Values estimated by a neural network for known or invented materials (not simulated directly)

Within ML-DFT-r2SCAN, Ti2ScNi (P42/mmc) is found to have an opaque-surface solar absorptance α_sol of 39 %.
PtPdZn11 (C2/m) was studied in ML-DFT-r2SCAN, where its opaque-surface solar absorptance α_sol equals 26 %.
Hf3Ta7SnBiC7 (P-1) was studied in ML-DFT-r2SCAN, where its opaque-surface solar absorptance α_sol equals 44 %.
LaYAg3GePd2 (P-6) was studied in ML-DFT-r2SCAN, where its opaque-surface solar absorptance α_sol equals 43 %.
LaRuCrGa2 (P4/nmm) was studied in ML-DFT-r2SCAN, where its opaque-surface solar absorptance α_sol equals 43 %.
Within ML-DFT-r2SCAN, Y4PtZn2 (Cmcm) is found to have an opaque-surface solar absorptance α_sol of 42 %.
CuPt3Ag (R-3) was studied in ML-DFT-r2SCAN, where its opaque-surface solar absorptance α_sol equals 29 %.
Within ML-DFT-r2SCAN, Y2W3Ge4 (Pnma) is found to have an opaque-surface solar absorptance α_sol of 49 %.
Y2IrSn3 (Cm) was studied in ML-DFT-r2SCAN, where its opaque-surface solar absorptance α_sol equals 43 %.
Au5Zn4Sn (P4/mmm) was studied in ML-DFT-r2SCAN, where its opaque-surface solar absorptance α_sol equals 19 %.
Within ML-DFT-r2SCAN, Sc3Cr8Al (R3m) is found to have an opaque-surface solar absorptance α_sol of 42 %.
Y3NiIn2Al3 (P-62m) was studied in ML-DFT-r2SCAN, where its opaque-surface solar absorptance α_sol equals 46 %.
Sc2Pd2In (R-3m) was studied in ML-DFT-r2SCAN, where its opaque-surface solar absorptance α_sol equals 46 %.
YLa3 (Pm-3m) was studied in ML-DFT-r2SCAN, where its opaque-surface solar absorptance α_sol equals 30 %.
ScRh4Ge3 (R-3m) was studied in ML-DFT-r2SCAN, where its opaque-surface solar absorptance α_sol equals 47 %.
Ca2BPd4Rh2 (Fm-3m) was studied in ML-DFT-r2SCAN, where its opaque-surface solar absorptance α_sol equals 42 %.
Within ML-DFT-r2SCAN, CaMgInAl (F-43m) is found to have an opaque-surface solar absorptance α_sol of 25 %.
Within ML-DFT-r2SCAN, Y5ZrIn6 (C2/m) is found to have an opaque-surface solar absorptance α_sol of 43 %.
Sn3MgBi3Te8 (R-3m) was studied in ML-DFT-r2SCAN, where its opaque-surface solar absorptance α_sol equals 42 %.
Ta2TiNi6Pd3 (Cmmm) was studied in ML-DFT-r2SCAN, where its opaque-surface solar absorptance α_sol equals 40 %.
Within ML-DFT-r2SCAN, AlAs3 (R-3m) is found to have an opaque-surface solar absorptance α_sol of 54 %.
Sc2Mg6Al3 (P-62m) was studied in ML-DFT-r2SCAN, where its opaque-surface solar absorptance α_sol equals 34 %.
Tm3Co6Si2 (Im-3m) was studied in ML-DFT-r2SCAN, where its opaque-surface solar absorptance α_sol equals 40 %.
La3Fe4Zn2 (C2/m) was studied in ML-DFT-r2SCAN, where its opaque-surface solar absorptance α_sol equals 40 %.
Within ML-DFT-r2SCAN, CaPd6Ge2 (P-3m1) is found to have an opaque-surface solar absorptance α_sol of 38 %.
UMg2Au8 (C2/m) was studied in ML-DFT-r2SCAN, where its opaque-surface solar absorptance α_sol equals 33 %.
La2Ge (I4/mcm) was studied in ML-DFT-r2SCAN, where its opaque-surface solar absorptance α_sol equals 41 %.
Sr2ZnCu2GePd6 (Amm2) was studied in ML-DFT-r2SCAN, where its opaque-surface solar absorptance α_sol equals 41 %.
Within ML-DFT-r2SCAN, LaRhIn4 (Cmcm) is found to have an opaque-surface solar absorptance α_sol of 37 %.
V5Fe4Ir (P4/mbm) was studied in ML-DFT-r2SCAN, where its opaque-surface solar absorptance α_sol equals 39 %.
Sr3Ca9Zn8Cu4 (P2/m) was studied in ML-DFT-r2SCAN, where its opaque-surface solar absorptance α_sol equals 29 %.
Within ML-DFT-r2SCAN, La2Mn5InGa5Ge (F-43m) is found to have an opaque-surface solar absorptance α_sol of 42 %.